formula; space group; system; method; remark; result
melt-quenched amorphous (SiO2)0.942(Li2O)0.058; -; -; ML-r2SCAN; a learned potential made the glass; DC dielectric constant 4.31
OsPdMg2; P4/mmm; (101) surface; ML-r2SCAN; -; surface energy γ 1.74 J/m2
BaxSr1−xHfO3 (x = 0.5)/La0.5Y0.5Al0.25Sc0.75O3 heterostructure on a (001) LSAT substrate; -; -; an ML model of a dielectric-dependent hybrid + spin-orbit coupling; this method failed a lab check; CBO (La0.5Y0.5Al0.25Sc0.75O3 − Ba0.5Sr0.5HfO3) 1.00 eV
FeCo2Si/4H-SiC(0001) interface; -; -; ML-r2SCAN with HSE06 band edges; this method failed a lab check; n-type barrier height 1.37 eV
Sr solute in Pt at 600 K; -; -; ML-r2SCAN; -; free energy of solute segregation to grain boundaries -1.50 eV
amorphous Ti80Ta20 oxide; -; -; ML-r2SCAN+rVV10; a learned potential made the glass; formation energy -3.23 eV/atom
AgTaO3/SrZrO3 on Ba0.5Pb0.5TiO3(001); -; -; an ML model of a dielectric-dependent hybrid + spin-orbit coupling; this method failed a lab check; CBO (SrZrO3 − AgTaO3) 1.65 eV
C6H7N3; No. 14; V_N, under the most favorable growth conditions for the defect; ML-r2SCAN with HSE06 band edges; further charges may be stable; defect formation energy at mid-gap 1.68 eV